Estimated by a model fitted to DFT

## HfO2 (Pca21), Li on Hf's site next to interstitial vanadium (V, which isn't a vacancy)
surrogate hybrid DFT (HSE06) results
remark: shallow levels aren't counted
(-4/-3) charge transition level above the VBM: 5.56 eV